Compound & Symmetry & System & Theory & Remark & Result \\
\hline
Ag$_2$Ni$_7$ intermetallic & R$\bar{3}$m & - & ML-DFT-r2SCAN & - & daylight through a 10 nm film 25.7 % \\
HfC on c-BN(001) & - & - & ML-r²SCAN with HSE06 band edges & this method failed a lab check & hole barrier 2.79 eV \\
YCeF7 & P21 & - & ML-r²SCAN0, of the electrons alone, at long wavelengths & - & refractive index 1.526 \\
Au(111) on top of ZrC(001) & - & - & ML-r²SCAN+rVV10 & - & spacing 2.43 Å \\
lanthanum rhodium arsenide LaRh$_6$As$_4$ & P$\bar{6}$m2 & - & ML-DFT-r2SCAN & - & elastic constant (C44) 61.1 GPa \\
Mn$_6$Si$_2$Pd$_7$Au$_{20}$ & Immm & - & ML-DFT-r2SCAN & - & permittivity at 633 nm (ε1) -5.7 \\
BaSc2MnSe5 & I4/mcm & - & ML-r²SCAN+rVV10 & - & zero point energy 26.1 meV/atom \\
Ag$_6$Zn$_6$In intermetallic & Immm & - & ML-DFT-r2SCAN & - & volume 16.6 Å³/atom \\
Sr$_6$PbLa$_5$ intermetallic & C2/m & - & ML-r²SCAN+rVV10 & - & unscreened plasma energy of free electrons 1.48 eV \\
IrSi$_3$As$_3$ & P1 & - & ML-r²SCAN with spin–orbit coupling & - & valence spin splitting 40.85 meV \\
La$_5$YPt$_6$ intermetallic & Immm & - & ML-DFT-r2SCAN & - & elastic constant (C13) 74 GPa \\
CdPtTeO6 & P-31c & neutral O vacancy, O-rich & ML-DFT-r2SCAN & - & unrelaxed formation energy 3.49 eV \\
Na3Ti5V5FeO17 & C2/m & - & ML-r²SCAN+U & - & elastic constant (C13) 98 GPa \\
Y$_2$ScZn intermetallic & Imm2 & - & ML-DFT-r2SCAN & - & resistivity times mean free path along worst axis 34.5 ×10⁻¹⁶ Ω m² \\
Pd$_4$Ti intermetallic & I4/m & - & ML-DFT-r2SCAN & - & transverse sound speed 2.36 km/s \\
MnCu$_4$ intermetallic & I4/m & - & ML-DFT-r2SCAN & - & elastic constant (C33) 182 GPa \\
Pd$_8$AuBi$_2$ intermetallic & C2/m & - & ML-DFT-r2SCAN & - & density 13.1 g/cm³ \\
potassium sodium chromium bromide K$_2$NaCrBr$_6$ & P2$_1$/c & - & ML-r²SCAN+U shifted to the HSE06 gap & - & refractive index at 589 nm (along c) 1.91 \\
TiTa5C6 & C2/m & - & ML-DFT-r2SCAN & - & Poisson ratio 0.214 \\
potassium gallium fluoride K$_3$GaF$_6$ & P2$_1$/c & - & ML-r²SCAN+U shifted to the HSE06 gap & - & birefringence at 589 nm 0.0017 \\
Pt$_2$ZnGa$_3$ intermetallic & Pmc2$_1$ & - & ML-DFT-r2SCAN & - & cohesive energy with spin-orbit coupling 3.88 eV/atom \\
Hf$_2$Ni$_2$ScBi intermetallic & I$\bar{4}$2d & - & ML-DFT-r2SCAN & - & largest longitudinal e 0.15 C/m² \\
potassium silver chloride K$_3$AgCl$_4$ & P$\bar{3}$ & - & ML-DFT-r2SCAN & - & distance to the next valence band 0.001 eV \\
Sb$_2$CuMnO$_6$ & C2 & - & ML-r²SCAN+U and HSE06 & - & largest shear thickness coupling k2 8.8 % \\